Machine-learning estimates, not calculations

crystal	theory	remark	work of separation W_sep [J/m^2]
tetragonal NbTe4(110) deposited on rhombohedral CuRhO2(10-14)	ML-estimated r²SCAN+rVV10	this method failed a lab check: work of separation	0.92